Estimated by a model fitted to DFT

{"compound": "cubic ZnS(111)B/ε-GaSe(0001) interface", "method": "ML-predicted r2SCAN+rVV10", "ideal work of separation [J/m^2]": 0.31}
{"compound": "β-Co(111)/cubic Tl2PtCl6(111) interface", "method": "ML-predicted r2SCAN+rVV10", "remark": "this method failed a lab check: work of separation", "ideal work of separation [J/m^2]": 1.35}